Surrogate-model predictions for materials that may not exist (not first-principles results)

Crystal	Space group	Theory	Elastic tensor component C33 [GPa]
Sn3Mn2GaIn3	P-62m	ML-DFT-r2SCAN	77
LuInF6	R-3	ML-DFT-r2SCAN	61
CdGa2Se4	I-4	ML-r²SCAN+rVV10	56
YHfPt6	P4/mmm	ML-DFT-r2SCAN	306
Sr6La7	R-3m	ML-DFT-r2SCAN	36
Y2CuSe3S	C2/m	ML-r²SCAN+rVV10	90
Zr2MnSiNi3Sn2	R-3m	ML-DFT-r2SCAN	230
C14H6In2O18Rb2	P-1	ML-r²SCAN+rVV10	48
AlPtSe3	P-1	ML-r²SCAN+rVV10	55
SrHfTi2Sb2	I4mm	ML-DFT-r2SCAN	113
Ca3Au2In4	C2/m	ML-DFT-r2SCAN	84
MgMn2Pd9	P4/mmm	ML-DFT-r2SCAN	188
Ti6RhPt	I4/mmm	ML-DFT-r2SCAN	213
Ca2Au2In	C2/c	ML-DFT-r2SCAN	84
Sc6SbS4	Cmcm	ML-DFT-r2SCAN	161
RhTe2Al	Cmcm	ML-DFT-r2SCAN	101
Ag2HgSnTe3S	Cm	ML-r²SCAN+rVV10	52
Sr5Sc4Al	P4/mmm	ML-DFT-r2SCAN	43
Ni5PtS2	I4/mmm	ML-r²SCAN+rVV10	68
Ti3Zn2Pd2	R-3c	ML-DFT-r2SCAN	237
KNiBr3	P6_3/mmc	ML-r²SCAN+U+rVV10	55
Ti3AgZn4	Pmmm	ML-DFT-r2SCAN	157
LaInAu	P-3	ML-DFT-r2SCAN	106
TiW15Ru48	Fmm2	ML-DFT-r2SCAN	555